Crystal  Symmetry  System  Method  Remark  Defect formation energy at mid-gap [eV]
monoclinic RbLiSO4  P2_1/c  rubidium antisite on the sulfur site, in the growth that favours it most  ML-r²SCAN with HSE06 band edges  further charges may be stable  4.32